Output of a DFT surrogate for known or invented materials (not first-principles results)

With ML-r2SCAN+rVV10 with HSE06 band edges, we obtain for the LaZn(110)/RbSmS2(10-14) contact (remark: this method failed a lab check; 4f levels left out) a Schottky barrier height for electrons of 0.3 eV.
With ML-r2SCAN+rVV10 with HSE06 band edges, we obtain for the ZrIr3(100)/InN(11-20) contact (remark: this method failed a lab check) a Schottky barrier height for electrons of -0.7 eV.